These calculated values have been blurred a little, so none is exact.

For reference, the approximate r2SCAN E_seg at the most stable site for the Al(Hg) alloy at 500 K is -0.7 eV.
For the E_seg at the most stable site for Cl in Ni at 750 K, the approximate r2SCAN value is -1.83 eV.
Within approximate r2SCAN, the E_seg at the most stable site for Au in Mo at 750 K comes to about -1.73 eV.
Method: approximate r2SCAN; property: E_seg at the most stable site; structure: Zn in Ag at 550 K; value: about -0.30 eV.
This section concerns the Cu(Os) alloy at 550 K, whose E_seg at the most stable site in approximate r2SCAN is -0.1 eV.
With the approximate r2SCAN functional, the E_seg at the most stable site for Ba in Mo at 650 K works out to -3.13 eV.
Entry for the Pd(Sc) alloy at 900 K: approximate r2SCAN E_seg at the most stable site = 0.12 eV.
If approximate r2SCAN is used for the Co(C) alloy at 750 K, the resulting E_seg at the most stable site is about -0.96 eV.
Using approximate r2SCAN, we find that the E_seg at the most stable site for Au in Co at 550 K is about -1.33 eV.
